A fitted model's guesses for real and hypothetical materials

[ML-r2SCAN meta-GGA] BiMg2Pd5 (Pbam, no. 55): plasma frequency ωp = 3.6 eV
[ML-r2SCAN meta-GGA] Cr2MnPt7Rh10 (Fmmm, no. 69): plasma frequency ωp = 4.6 eV
[ML-r2SCAN meta-GGA] PdPt2Rh9 (Amm2, no. 38): plasma frequency ωp = 6.6 eV
[ML-r2SCAN meta-GGA] La3NiPt (P-1, no. 2): plasma frequency ωp = 2.4 eV
[ML-r2SCAN meta-GGA] B4Hf3Ta3 (P6_3/mmc, no. 194): plasma frequency ωp = 3.6 eV
[ML-r²SCAN+rVV10] Pd3Se2Te4 (P3m1, no. 156): plasma frequency ωp = 4.0 eV
[ML-r2SCAN meta-GGA] Ti8RuGe2 (Immm): plasma frequency ωp = 1.9 eV
[ML-r2SCAN meta-GGA] Ca2Au4InGa3 (P-4m2): plasma frequency ωp = 5.5 eV
[ML-r2SCAN meta-GGA] Ga5Mn6Sc (Cmmm, no. 65): plasma frequency ωp = 3.1 eV
[ML-r2SCAN meta-GGA] Ca5Rh2 (C2/c, no. 15): plasma frequency ωp = 2.5 eV
[ML-r²SCAN+U] AgMnO3 (Cmmm, no. 65): plasma frequency ωp = 1.9 eV
[ML-r2SCAN meta-GGA] La2Rh4SbGe3 (P-4m2): plasma frequency ωp = 3.6 eV